# Approximate values from a learned model for materials that may not exist (not simulated directly)

| Compound | Symmetry | Functional | Result |
|---|---|---|---|
| Rb4KCuO3 (001) surface | Immm | an ML model of the study of adsorption in HSE06 (starting from r2SCAN's structures) | HSE06 ΔE_ads(H) -0.23 eV |
| MgAg6Sn (101) surface | P4/mmm | ML-RPBE | carbon adsorption energy calculated with the RPBE functional 4.18 eV |
| V12RuOs3 (132) surface | Cmmm | an ML model of the study of adsorption in HSE06 (starting from r2SCAN+rVV10's structures) | adsorption energy E_ads of CO calculated with the HSE06 hybrid functional -2.62 eV |
| LuCoSn (100) surface | Pnma | ML-RPBE | carbon adsorption energy calculated with the RPBE functional 2.17 eV |